According to ML-DFT (r2SCAN), V2Pt (P42/mnm) has a formation energy of -0.48 eV per atom.
At the ML-r²SCAN+U level, AlSc$_2$FeO$_6$ (#157) shows a hole mass of 4.6 m_e.
At the ML-r²SCAN+U+rVV10 level, KNbCl6 (F-43m) shows a predicted band gap of 2.40 eV.
According to ML-r²SCAN+rVV10, amorphous Sr oxynitride with 50% N (remark: a learned potential made the glass) has a formation energy of -1.61 eV/atom.
According to ML-DFT (r2SCAN), BiSi2S4 (P4/nnc) (at 300 K) has an isotopically pure lattice thermal conductivity of 3.6 W/(m K).
At the ML-DFT (r2SCAN) level, neutral V$_{\mathrm{S}}$ in Bi$_2$SeS$_2$ (#160) (S-rich) shows a formation energy of 1.80 eV.
According to ML-DFT (r2SCAN), VAgSb$_2$Pd$_{10}$Pt (#5) has a bulk modulus of 165 GPa.
According to ML-DFT (r2SCAN), In$_3$Rh$_2$Te (#42) has a predicted band gap of 0.00 eV.
According to ML-DFT (r2SCAN), (Ra,W)O$_x$-inserted amorphous SiO$_2$/HfO$_2$ (inserted cations: 75% Ra, 25% W) (remark: a learned potential made the glass; this method failed a lab check; the HfO2 is largely crystalline) has a threshold shift of -1.007 V.
According to ML-r²SCAN+rVV10, amorphous Ge3Te67Se30 (remark: a learned potential made the glass) has a formation energy of 0.09 eV/atom.
According to ML-r²SCAN+rVV10, AlF$_6$ (#2) has a predicted band gap of 2.17 eV.
According to ML-r²SCAN+rVV10, Cs2UO2Se2 (C2/m) has a hole mass of 4.1 m_e.